Machine-learning estimates, not calculations

1. monoclinic hafnium(IV) oxide, O(i)-Ba(Hf) associate: ML-HSE06 hybrid DFT (remark: shallow levels aren't counted) Ec − ε(0/1+) 4.85 eV
2. α-aluminum(III) oxide, Na(i)-V(O) associate: ML-HSE06 hybrid DFT Eb (positive if bound) for (V(O)–Na(i))³⁺ formed from V(O)²⁺ + Na(i)¹⁺ -0.45 eV
3. diamond cubic Si (Fd-3m), Pd on Si's site next to interstitial Be: ML-estimated HSE06 hybrid DFT (remark: shallow levels aren't counted) ε(0/1+) − Ev 0.47 eV
4. 4H-carborundum (No. 186), O(i)-Au(C) associate: ML-predicted HSE06 hybrid DFT (remark: shallow levels aren't counted) ε(1−/0) − Ev 1.63 eV